According to ML-r2SCAN, Sc3Ni2Sb4 [P-1, triclinic] has a formation energy of -0.76 eV/atom.
According to ML-r2SCAN, quasi-harmonic to first order, Sr2Ir3Rh3Au8 [P-1] has a mean linear thermal expansion coefficient at room temperature from r2SCAN of 11.6 ×10⁻⁶ K⁻¹.
According to ML-r2SCAN+rVV10, monolayer Bi2Te3 on Re(0001) has an ideal work of separation (unrelaxed) of 1.71 J m⁻².
According to ML-r2SCAN with HSE06 band edges, the PdSb/H-terminated diamond(001) interface (remark: this method failed a lab check) has an n-type SBH of 4.91 eV.
At the ML-r2SCAN+rVV10 level, AgIn2AsS2 [I-4m2] (at 300 K) shows an isotopically pure lattice thermal conductivity of 1.27 W/mK.
According to ML-r2SCAN, SrRh2P2 [P4mm, tetragonal] has a rigidity modulus of 48.7 GPa.
According to ML-r2SCAN, beta-NaBH4 [P42/nmc, tetragonal] has a rigidity modulus of 12.7 GPa.
At the ML-r2SCAN and PBEsol+U level, NiAlW4S8 [I-4m2, tetragonal] shows an ε∞ of 13.8.
According to ML-r2SCAN, the P3Co4Ge2 (10-13) surface [P-3m1, trigonal] has an E_vac − EF of 4.87 eV.
At the ML model of the study of adsorption in HSE06 (starting from r2SCAN's structures) level, the (100) surface of Sc2HfO5 [Pnma] shows a HSE06 adsorption energy of F of 1.14 eV.
At the ML-r2SCAN level, Ba2YbSbO6 [Fm-3m, cubic] (T/K = 300) shows an isotopically pure lattice thermal conductivity of 5.5 W/mK.
According to ML-r2SCAN+rVV10, La6Nb2TeS3 [P63/mmc, hexagonal] has a B0 of 70 GPa.
According to ML-r2SCAN+rVV10, the orthorhombic Ag3Sn(001)/cubic MnO(100) interface (remark: this method failed a lab check) has an interface separation energy of 0.84 J m⁻².
According to ML-r2SCAN, Ba8Zn2Sn [C2/m] has a formation energy of -0.22 eV/atom.
At the ML-r2SCAN+rVV10 level, bilayer Nb2PdS6 (remark: this method failed a lab check) shows a separation work of 0.350 J m⁻².
According to ML-r2SCAN+rVV10, Sn(100)/Sr2TiO4(001) (remark: this method failed a lab check) has a work of interfacial separation per unit area of 0.73 J m⁻².
At the ML-r2SCAN level, an isolated Ir impurity in Zr [P6/mmm, hexagonal] shows a solution enthalpy referenced to the pure solute element of -0.76 eV.
According to ML-r2SCAN, the ScVO4 (001) surface [I41/a, tetragonal] has an IP of 8.08 eV.
At the ML-r2SCAN+rVV10 level, Pnma Co2Si(100) on Cc Ga2Se3(010) (remark: this method failed a lab check) shows an interface separation energy of 2.32 J m⁻².
According to ML-r2SCAN, the (114) surface of Y2ScZn [Imm2] has a surface energy γ of 1.16 J m⁻².
At the ML-HSE06 level, SrPb2Br6·5H2O [C2/c, monoclinic] shows a predicted bandgap of 4.60 eV.
According to ML-r2SCAN, a single Ru ↔ Mg site swap in Mg3RuO5 [P21/m, monoclinic] (charge: 0) has an E_f (close antisite pair) of 1.03 eV.
According to ML-HSE06, CaBrN2Cl [C2/m, monoclinic] has a predicted bandgap of 6.47 eV.
At the ML model of a dielectric-dependent hybrid + spin-orbit coupling level, the Pb0.5Sr0.5SnO3/KSb0.5Ta0.5O3 interface, strained to SrHfO3 (001) (remark: this method failed a lab check) shows a band offset VBM(Sr0.5Pb0.5SnO3) − VBM(KTa0.5Sb0.5O3) of 0.64 eV.
At the ML-r2SCAN and r2SCAN+rVV10 level, Ba14La7Al8AuS37 [Cmc21, orthorhombic] shows an ε(0) of 13.7.
At the ML-r2SCAN level, Sr18Ca5Sc3Si12B12 [Cmmm] shows a rigidity modulus of 31.6 GPa.
According to ML-r2SCAN with HSE06 band edges, a Be self-interstitial (Be_i) in CdBeSe2 [Cmce, orthorhombic] (under the most favorable growth conditions for the defect) (remark: further charges may be stable) has a midgap formation energy of 2.00 eV.
According to an ML model of the study of a defect (r2SCAN+rVV10, against HSE06's band edges), a C interstitial (C_i) in PdS2 [P21/c, monoclinic] (remark: further charges may be stable) has an E_form (mid-gap Fermi level, growth conditions favoring the defect) of 3.25 eV.
According to ML-r2SCAN+rVV10, Imma Zn2SnO4(100) [spinel (110)] on P-43m Cu3TaS4(100) (remark: this method failed a lab check) has an interface separation energy of 0.99 J m⁻².
At the ML-r2SCAN+rVV10 level, the orthorhombic perovskite BaTiO3(010)/tetragonal SnO2(110) interface (remark: this method failed a lab check) shows an interface separation energy of 1.57 J m⁻².
At the ML-r2SCAN level, the InSbO4 (0001) surface [P31m, trigonal] shows an IP of 8.42 eV.
At the ML-r2SCAN level, amorphous AlYLaSrOx (Al:Y:La:Sr = 36:29:24:11) (remark: a learned potential made the glass) shows a static dielectric constant of 16.1.